A fitted model's guesses (not simulated directly)

When diamond(100) with a LaSi2 overlayer is calculated with ML-r2SCAN with HSE06 band edges (remark: this method failed a lab check), the electron Schottky barrier is 4.35 eV.
We ran ML-r2SCAN+rVV10 on amorphous Pb51Se49 oxide (remark: a learned potential made the glass) and found that its energy of formation ΔEf is -1.27 eV/atom.
We ran ML-r2SCAN on B3H12KSr (space group Pna21, orthorhombic) and found that its conduction-band effective mass is 1.62 m_e.
We ran ML-r2SCAN with HSE06 band edges on an O interstitial in KNa4NbO5 (space group P-1, triclinic) (remark: further charges may be stable) and found that its acceptor ionization energy (0/-1) is 2.38 eV.
We ran ML-r2SCAN+D4 on CdS2Se2Sm2(0001) (space group R-3m, rhombohedral) (remark: 4f levels left out) and found that its valence band maximum below the vacuum level is 6.79 eV.
We ran ML-r2SCAN on Ag16B8Ga7S32Sb(102) (space group I-4, tetragonal) and found that its surface energy σ is 0.33 J/m².
When the a-SiO2/a-HfO2 interface with Ge–Ga oxide interlayer (cation ratio 75:25) is calculated with ML-r2SCAN (remark: a learned potential made the glass; this method failed a lab check; the HfO2 is largely crystalline), the ΔVth is -0.006 V.
When the interface of Ga0.875Al0.125As with In0.1875Ga0.8125P0.6875Sb0.3125, pseudomorphic on GaAs(110) is calculated with ML-HSE06+SOC (remark: this method failed a lab check), the conduction band offset of In0.1875Ga0.8125P0.6875Sb0.3125 with respect to Al0.125Ga0.875As is 0.17 eV.